At the ML-r2SCAN+rVV10 level, Pm(0001) covered by Ca(100) shows a Φ(film) − Φ(substrate) of -0.53 eV.